Calculated results with some random noise added

TiSi2 (Fddd), vacancy-mediated B diffusion, C54, on Si's site, paired with a vacancy of Si; approximate r2SCAN; diffusion barrier (along [1 1 0]): 1.03 eV
Y2O3 (Ia-3), Zr migration by the interstitial mechanism, bixbyite, charge +4; approximate r2SCAN (remark: r2SCAN's barrier changed by -0.51 eV from the smaller supercell to the larger, so it may not be converged in the cell's size; In r2SCAN a form with the displaced host atom further from the guest, or the host further rearranged, lies up to 0.5 eV below the lowest compact form); kinetic barrier to long-range diffusion (in all three dimensions): 1.64 eV
MgO (Fm-3m), interstitial N atom with charge -1, rock-salt; approximate r2SCAN; rate-limiting migration barrier (in all three dimensions): 1.25 eV
bulk 2H-MoS2, interstitially diffusing Ge carrying total charge +2; approximate r2SCAN (remark: r2SCAN's barrier changed by -0.16 eV from the smaller supercell to the larger, so it may not be converged in the cell's size); rate-limiting migration barrier (within the (0 0 1) plane): 1.4 eV
ZrO2, W_i in charge state +2, monoclinic; approximate HSE06; migration barrier (along [1 0 1]): 3.07 eV
NiSi (Pnma), vacancy-mediated germanium diffusion, orthorhombic, on Ni's site, paired with a vacancy of Ni; approximate r2SCAN; hopping barrier for long-range diffusion (along [0 1 0]): 2.05 eV
hafnon, HfSiO4, B interstitial with charge -1; approximate r2SCAN; migration barrier (along [0 1 0]): 1.8 eV
BN (P63/mmc), Zr_i [+2], hexagonal, unpaired electrons: 2; approximate r2SCAN; hopping barrier for long-range diffusion (within the (0 0 1) plane): 1.49 eV
ZnO, 0 state of S(O) diffusing via V(O), wurtzite; approximate HSE06 (remark: In r2SCAN, at the highest saddle, a mostly filled level lies 0.18 eV above the host's conduction edge, so with that method's gap the defect may not hold this charge there); migration barrier (within the (0 0 1) plane): 2.83 eV
Ge (Fd-3m), vacancy-mediated N_Ge (V_Ge partner), q = -1, diamond-cubic; approximate HSE06 (remark: At the lowest form or the saddle a carrier is only weakly bound, and spreads over much of the supercell); migration barrier (in all three dimensions): 2.94 eV
zinc-blende GaP, Co_i with charge +1, unpaired electrons: 2; approximate r2SCAN; activation energy for migration (in all three dimensions): 0.72 eV
Al (Fm-3m), Zn_Al–V_Al pair, fcc; approximate r2SCAN; activation energy for migration (in all three dimensions): 1.09 eV
polar orthorhombic HfO2, N_int carrying total charge -3; approximate r2SCAN (remark: r2SCAN's barrier changed by -0.35 eV from the smaller supercell to the larger, so it may not be converged in the cell's size); migration barrier (along [0 0 1]): 1.38 eV
SiC, Co_int [+1], 4H, unpaired electrons: 2; approximate r2SCAN; migration barrier (within the (0 0 1) plane): 2.32 eV
CdTe (F-43m), B(i), q = +3, zinc-blende; approximate HSE06; migration barrier (in all three dimensions): 1.28 eV
YOF (R-3m), palladium migration by the interstitial mechanism, rhombohedral, charge +2; approximate r2SCAN (remark: In r2SCAN the search met a form with two or more host atoms on other elements' sites, 2.6 eV under the path's top; The r2SCAN search in 96 sites also met a path whose top is at only about 2.2 eV); migration barrier (within the (0 0 1) plane): 2.87 eV